Surrogate-model predictions

{"formula": "P63mc CuI(10-10) on R-3c Al2O3(0001)", "xc": "surrogate r2SCAN+rVV10", "work of separation [J m⁻²]": 0.56}
{"formula": "Cu3Au(111)/NbSe2(0001) interface", "xc": "surrogate r2SCAN+rVV10", "work of separation [J m⁻²]": 1.32}
{"formula": "Ir(110)/TaRu(101) interface", "xc": "surrogate r2SCAN+rVV10", "work of separation [J m⁻²]": 5.92}
{"formula": "ErNiSb(110)/NiF2(100) interface", "xc": "surrogate r2SCAN+rVV10", "work of separation [J m⁻²]": 1.19}
{"formula": "Ag(110)/CoSi2(111) interface", "xc": "surrogate r2SCAN+rVV10", "work of separation [J m⁻²]": 2.03}
{"formula": "R-3m SrSn2As2(0001) on F-43m ZnTe(110)", "xc": "surrogate r2SCAN+rVV10", "remark": "this method failed a lab check: work of separation", "work of separation [J m⁻²]": 0.26}
{"formula": "4H SiC(11-20)/MgTiO3(01-12) interface", "xc": "surrogate r2SCAN+rVV10", "work of separation [J m⁻²]": 2.96}
{"formula": "Sc3InN(111)/YOF(0001) interface", "xc": "surrogate r2SCAN+rVV10", "remark": "this method failed a lab check: work of separation", "work of separation [J m⁻²]": 1.4}
{"formula": "ZrB2(0001)/V3Si(111) interface", "xc": "surrogate r2SCAN+rVV10", "work of separation [J m⁻²]": 5.86}
{"formula": "MgCu2(111)/DyH2(111) interface", "xc": "surrogate r2SCAN+rVV10", "work of separation [J m⁻²]": 2.03}
{"formula": "film of Mo(110) on Pd2Si(11−21)", "xc": "surrogate r2SCAN+rVV10", "remark": "this method has passed no lab check, and failed one on pairs that react", "work of separation [J m⁻²]": 3.97}
{"formula": "Na(100)/MgO(100) interface", "xc": "surrogate r2SCAN+rVV10", "remark": "this method failed a lab check: work of separation", "work of separation [J m⁻²]": 0.23}
{"formula": "NbP(001)/Ca2Sn(100) interface", "xc": "surrogate r2SCAN+rVV10", "remark": "this method failed a lab check: work of separation", "work of separation [J m⁻²]": 1.97}
{"formula": "MgB2(0001)/ZrW2(111) interface", "xc": "surrogate r2SCAN+rVV10", "work of separation [J m⁻²]": 7.76}
{"formula": "Sn(100)/YMg(100) interface", "xc": "surrogate r2SCAN+rVV10", "work of separation [J m⁻²]": 2.28}
{"formula": "Mo3Si(100)/In(101) interface", "xc": "surrogate r2SCAN+rVV10", "work of separation [J m⁻²]": 2.64}